Surrogate-model predictions

We ran ML-HSE06 on Y on Hf's site next to a vacancy of Hf in monoclinic HfO2 (P21/c) (remark: shallow levels aren't counted) and found that its (-3/-5) charge transition level above the VBM is 2.42 eV.